Machine-learning estimates, not calculations

{"formula": "IGZO", "sg": "P2/m", "case": "Si–vacancy complex (SiIn–VO), ordered alloy phase", "xc": "ML-estimated HSE06 hybrid DFT", "E_b (Si_{In}^{+1} + Vac_{O}^{+2} ⇌ (Si_{In}–Vac_{O})^{+3}, isolated defects minus complex) [eV]": 0.07}
{"formula": "wurtzite zinc oxide", "sg": "P6_3mc", "case": "Li–Cu complex (Li_{Zn}–Cu_{i})", "xc": "ML-estimated HSE06 hybrid DFT", "E_b (neutral defects, isolated defects minus complex) [eV]": 3.46}
{"formula": "3C-silicon carbide", "case": "Cl–Sc complex (ClC–ScC)", "xc": "ML-predicted HSE06 hybrid DFT", "E_b (Cl_{C}^{+3} + Sc_{C}^{+1} ⇌ (Cl_{C}–Sc_{C})^{+4}, isolated defects minus complex) [eV]": -0.39}
{"formula": "wurtzite gallium nitride", "sg": "P6_3mc", "case": "In–O complex (In_{Ga}–O_{i})", "xc": "ML-HSE06 hybrid DFT", "E_b (In_{Ga}^{0} + O_{i}^{-2} ⇌ (In_{Ga}–O_{i})^{-2}, isolated defects minus complex) [eV]": 0.16}
{"formula": "beta-Ga2O3", "sg": "C2/m", "case": "Li on Ga's site next to interstitial Ni", "xc": "ML-HSE06 hybrid DFT", "E_b (neutral defects, isolated defects minus complex) [eV]": 5.77}
{"formula": "zinc-blende Si0.5Ge0.5", "sg": "F-43m", "case": "Ag–Hf complex (AgGe–HfSi), ordered alloy phase", "xc": "ML-predicted HSE06 hybrid DFT", "E_b (Ag_{Ge}^{+1} + Hf_{Si}^{0} ⇌ (Ag_{Ge}–Hf_{Si})^{+1}, isolated defects minus complex) [eV]": 0.51}
{"formula": "monoclinic ZrO2", "sg": "P21/c", "case": "interstitial C next to interstitial O", "xc": "surrogate HSE06 hybrid DFT", "E_b (C_{i}^{+1} + O_{i}^{-2} ⇌ (C_{i}–O_{i})^{-1}, isolated defects minus complex) [eV]": 1.06}
{"formula": "2H-molybdenum disulfide", "case": "As–C complex (AsS–CS)", "xc": "ML-predicted HSE06 hybrid DFT", "E_b (As_{S}^{0} + C_{S}^{0} ⇌ (As_{S}–C_{S})^{0}, isolated defects minus complex) [eV]": 0.88}
{"formula": "theta-alumina", "case": "Cl–Si complex (ClO–SiO)", "xc": "surrogate HSE06 hybrid DFT", "E_b (Cl_{O}^{+1} + Si_{O}^{+4} ⇌ (Cl_{O}–Si_{O})^{+5}, isolated defects minus complex) [eV]": -1.16}
{"formula": "MgO", "sg": "Fm-3m", "case": "Mn on Mg's site next to a vacancy of Mg", "xc": "ML-HSE06 hybrid DFT", "E_b (Mn_{Mg}^{+2} + Vac_{Mg}^{0} ⇌ (Mn_{Mg}–Vac_{Mg})^{+2}, isolated defects minus complex) [eV]": 1.36}
{"formula": "diamond (C)", "case": "copper at an interstitial site next to manganese at a substitutional site", "xc": "ML-HSE06 hybrid DFT", "E_b (Mn_{C}^{0} + Cu_{i}^{-1} ⇌ (Mn_{C}–Cu_{i})^{-1}, isolated defects minus complex) [eV]": 2.52}
{"formula": "rutile (titanium dioxide)", "case": "Be–Cr complex (Be_{Ti}–Cr_{i})", "xc": "ML-HSE06 hybrid DFT", "E_b (neutral defects, isolated defects minus complex) [eV]": 5.07}
{"formula": "disilicon dinitride oxide", "sg": "Cmc2_1", "case": "C–Ge complex (CN–GeSi)", "xc": "ML-predicted HSE06 hybrid DFT", "E_b (C_{N}^{0} + Ge_{Si}^{0} ⇌ (C_{N}–Ge_{Si})^{0}, isolated defects minus complex) [eV]": 0.19}
{"formula": "baddeleyite-type hafnium oxide", "case": "Cu–K complex (Cu_{i}–K_{i})", "xc": "ML-estimated HSE06 hybrid DFT", "E_b (neutral defects, isolated defects minus complex) [eV]": 1.47}
{"formula": "ZB indium phosphide", "case": "B–Si complex (BIn–SiP)", "xc": "surrogate HSE06 hybrid DFT", "E_b (B_{In}^{0} + Si_{P}^{-1} ⇌ (B_{In}–Si_{P})^{-1}, isolated defects minus complex) [eV]": 0.3}
{"formula": "boron nitride", "sg": "F-43m", "case": "Al–F complex (AlB–FN)", "xc": "ML-HSE06 hybrid DFT", "E_b (Al_{B}^{0} + F_{N}^{+2} ⇌ (Al_{B}–F_{N})^{+2}, isolated defects minus complex) [eV]": 0.61}